The Os_C defect in KTlCS3 (Cc, #9) was studied in an ML model of the study of a defect (r2SCAN+rVV10, against HSE06's band edges, with one trapped carrier's self-interaction removed) (remark: further charges may be stable), where its E_f(defect) at E_F = (E_V + E_C)/2 for the most favorable chemical potentials equals 2.21 eV.